Approximate values from a learned model for known or invented materials (not simulated directly).

ML-r2SCAN gives the (100) surface of Pt4InSb3 [Cmc21] a surface energy per unit area of 0.80 J/m².